ML estimates for possibly hypothetical materials (not calculations).

the Ge/Ga0.6875In0.3125P interface grown on ZnSe(001) was studied in ML-HSE06 with spin–orbit coupling, where its predicted energy gap of Ge equals 0.7 eV.
the GaAs/In0.1875Al0.75Ga0.0625As0.4375Sb0.5625 interface grown on GaAs(001) was studied in ML-HSE06 with spin–orbit coupling, where its predicted energy gap of GaAs equals 1.3 eV.